Estimates, from a fitted model

Table. ML-estimated bandgap [eV].
Ti2Al2H4O9 | 4.07
MoNSe0.1O1.9F3 | 3.31
Ga2ZnSiS6 | 3.57
Ba0.2Sr1.8Cu2ZnS2O2 | 2.63
Pr2WO6 | 3.59
C2Se7F6 | 2.76
PdMnCs5I6Br5 | 1.30
Cs3AsS3 | 3.04
Al2SmBrO4 | 5.70
BiKAs2S6 | 1.78
PrB2BrO4 | 5.36
Ta0.5Hf0.64N0.5O1.36 | 1.88
Pr2CoO4 | 2.74
Al0.9Ga0.1As0.7P0.3 | 2.20
GaCs3S3 | 3.57
InLi2Si4HO11 | 5.82
TaNaS2 | 1.27
Sr18H10Cl2N2S2 | 1.83
K8GeO6 | 3.14
Mn4Sm8Co5O21 | 1.96
CsPbI1.2Br1.8 | 2.22
Co3Nb2FeO9 | 1.92
NbScNi2O6 | 2.76
HgAgLaTe3 | 1.02
Zn0.97Sn0.03S | 3.46
K3SeNO3 | 4.25
Cs2CaS2O6 | 6.22
Na0.15K0.85ClO3 (P21/m) | 7.91
GdFe2BiSe6 | 0.57
CsSr2Sb3O10 | 3.58
CuIn0.8Se2Zn0.2 | 1.08
Fe2Ir3O8 | 1.14